Neural-network predictions for possibly hypothetical materials (not first-principles results)

According to ML-HSE06 hybrid DFT, silicon lanthanum titanium oxide glass (Si0.67La0.29Ti0.04O1.855) (remark: a learned potential made the glass) has a predicted electronic band gap taking tail states into account of 5.34 eV.
At the ML-r2SCAN meta-GGA level, LaGeON glass (22.5 at.% La, 16.9 at.% Ge, 46.7 at.% O and 13.9 at.% N) (remark: a learned potential made the glass) shows a predicted electronic band gap taking tail states into account of 3.07 eV.
According to ML-r2SCAN meta-GGA, amorphous Sb89Mg11 oxynitride with 9% N (remark: a learned potential made the glass) has a predicted electronic band gap taking tail states into account of 2.24 eV.
According to ML-HSE06 hybrid DFT, lanthanum silicon oxide glass (La0.66Si0.34O1.67) (remark: a learned potential made the glass) has a predicted electronic band gap taking tail states into account of 5.41 eV.
At the ML-r2SCAN meta-GGA level, silicon tantalum yttrium oxide glass (Si0.61Ta0.22Y0.17O2.025) (remark: a learned potential made the glass) shows a predicted electronic band gap taking tail states into account of 4.08 eV.
At the ML-HSE06 hybrid DFT level, amorphous Mg45Al29Ta20As6 oxide (remark: a learned potential made the glass) shows a predicted electronic band gap taking tail states into account of 5.03 eV.
According to ML-r2SCAN meta-GGA, amorphous Ta65Si21Mg14 oxynitride with 40% N (remark: a learned potential made the glass) has a predicted electronic band gap taking tail states into account of 2.48 eV.
According to ML-r2SCAN meta-GGA, YSiON glass (20.4 at.% Y, 17.4 at.% Si, 56 at.% O and 6.2 at.% N) (remark: a learned potential made the glass) has a predicted electronic band gap taking tail states into account of 3.96 eV.
At the ML-r2SCAN meta-GGA level, germanium tantalum yttrium oxide glass (Ge0.66Ta0.28Y0.06O2.11) (remark: a learned potential made the glass) shows a predicted electronic band gap taking tail states into account of 3.84 eV.
According to ML-HSE06 hybrid DFT, amorphous Sr65Al27Si8 oxide (remark: a learned potential made the glass) has a predicted electronic band gap taking tail states into account of 4.44 eV.
At the ML-HSE06 hybrid DFT level, SiLaON glass (19.5 at.% Si, 18 at.% La, 54.9 at.% O and 7.5 at.% N) (remark: a learned potential made the glass) shows a predicted electronic band gap taking tail states into account of 4.82 eV.
According to ML-HSE06 hybrid DFT, amorphous Ge15Sb13Te60Se12 (remark: a learned potential made the glass) has a predicted band gap excluding tail states of 1.32 eV.
At the ML-r2SCAN meta-GGA level, silicon lanthanum strontium oxide glass (Si0.41La0.38Sr0.21O1.6) (remark: a learned potential made the glass) shows a predicted electronic band gap taking tail states into account of 4.36 eV.
At the ML-r2SCAN+D3 level, As-Te-Se-Sb glass (29 at.% Te, 26 at.% Se and 9 at.% Sb, balance As) (remark: a learned potential made the glass) shows a predicted band gap excluding tail states of 1.24 eV.
At the ML-r2SCAN meta-GGA level, YSiON glass (21.4 at.% Y, 19 at.% Si, 38.8 at.% O and 20.9 at.% N) (remark: a learned potential made the glass) shows a predicted electronic band gap taking tail states into account of 3.40 eV.
According to ML-r2SCAN+D3, S-Ge-As glass (30 at.% Ge and 17 at.% As, balance S) (remark: a learned potential made the glass) has a predicted band gap excluding tail states of 1.90 eV.
According to ML-HSE06 hybrid DFT, amorphous Ge23Ga8S69 (remark: a learned potential made the glass) has a predicted band gap excluding tail states of 2.87 eV.
At the ML-HSE06 hybrid DFT level, Ge-Se-Te-Si glass (35 at.% Se, 20 at.% Te and 4 at.% Si, balance Ge) (remark: a learned potential made the glass) shows a predicted band gap excluding tail states of 1.63 eV.
At the ML-r2SCAN+D3 level, S-Ge-Se glass (28 at.% Ge and 26 at.% Se, balance S) (remark: a learned potential made the glass) shows a predicted band gap excluding tail states of 2.10 eV.
According to ML-HSE06 hybrid DFT, SiLaAlON glass (18.2 at.% Si, 12.5 at.% La, 9.7 at.% Al, 39.3 at.% O and 20.3 at.% N) (remark: a learned potential made the glass) has a predicted electronic band gap taking tail states into account of 4.15 eV.
According to ML-HSE06 hybrid DFT, Se-Te-Si glass (29 at.% Te and 20 at.% Si, balance Se) (remark: a learned potential made the glass) has a predicted band gap excluding tail states of 2.00 eV.
At the ML-HSE06 hybrid DFT level, gallium aluminum tantalum oxide glass (Ga0.55Al0.37Ta0.08O1.58) (remark: a learned potential made the glass) shows a predicted electronic band gap taking tail states into account of 4.62 eV.
At the ML-HSE06 hybrid DFT level, Se-As-S-Ge glass (29 at.% As, 17 at.% S and 3 at.% Ge, balance Se) (remark: a learned potential made the glass) shows a predicted band gap excluding tail states of 2.33 eV.
At the ML-r2SCAN meta-GGA level, amorphous Si93La7 oxide (remark: a learned potential made the glass) shows a predicted electronic band gap taking tail states into account of 4.86 eV.
According to ML-HSE06 hybrid DFT, AlSiON glass (21.4 at.% Al, 19 at.% Si, 38.8 at.% O and 20.9 at.% N) (remark: a learned potential made the glass) has a predicted electronic band gap taking tail states into account of 4.34 eV.
At the ML-r2SCAN meta-GGA level, amorphous Si83Sr12Ta5 oxynitride with 19% N (remark: a learned potential made the glass) shows a predicted electronic band gap taking tail states into account of 3.20 eV.
At the ML-r2SCAN meta-GGA level, yttrium silicon aluminum oxide glass (Y0.45Si0.36Al0.19O1.68) (remark: a learned potential made the glass) shows a predicted electronic band gap taking tail states into account of 4.56 eV.
According to ML-r2SCAN meta-GGA, SiAlON glass (24.3 at.% Si, 13.1 at.% Al, 51.3 at.% O and 11.3 at.% N) (remark: a learned potential made the glass) has a predicted electronic band gap taking tail states into account of 3.89 eV.
According to ML-HSE06 hybrid DFT, Te-Ge glass (49 at.% Ge, balance Te) (remark: a learned potential made the glass) has a predicted band gap excluding tail states of 1.26 eV.
At the ML-r2SCAN meta-GGA level, amorphous Si57Y43 oxide (remark: a learned potential made the glass) shows a predicted electronic band gap taking tail states into account of 4.68 eV.
According to ML-HSE06 hybrid DFT, LaGaScON glass (24 at.% La, 10.9 at.% Ga, 8.7 at.% Sc, 38.3 at.% O and 18 at.% N) (remark: a learned potential made the glass) has a predicted electronic band gap taking tail states into account of 3.37 eV.
At the ML-r2SCAN+D3 level, Se-Ge-Ga-S glass (13 at.% Ge, 8 at.% Ga and 7 at.% S, balance Se) (remark: a learned potential made the glass) shows a predicted band gap excluding tail states of 1.57 eV.